Predictions of a model fitted to DFT for known or invented materials:

Al(001) on an InTaO4(010) (wolframite structure) substrate by ML-r²SCAN+rVV10 (remark: this method failed a lab check) → W_sep 1.67 J m-2
CoAl(110) on a NaTaO3(120) (orthorhombic perovskite structure) substrate by ML-r²SCAN+rVV10 (remark: this method failed a lab check) → W_sep 0.98 J m-2
TiAl(101) on Al-ended Ti2AlN(0001) (211 MAX structure) by ML-r²SCAN+rVV10 (remark: this method failed a lab check) → W_sep 3.11 J m-2
Ru(0001) on a HfSi(111) (FeB structure) substrate by ML-r²SCAN+rVV10 (remark: this method failed a lab check) → W_sep 4.48 J m-2